Estimates from a network trained on simulations for possibly hypothetical materials (not first-principles results):

[ML-r2SCAN] PdGe4Al (Amm2): shear modulus of elasticity = 34.4 GPa